Approximate values from a learned model (not simulated directly):

Within ML-r²SCAN, NaAsV2O7 (space group P1, #1) is found to have an estimated bandgap energy of 2.12 eV.

Within ML-r²SCAN, LiBaCaMg2InN4(101) surface (space group P21/m, #11) is found to have an ionization energy of 2.79 eV.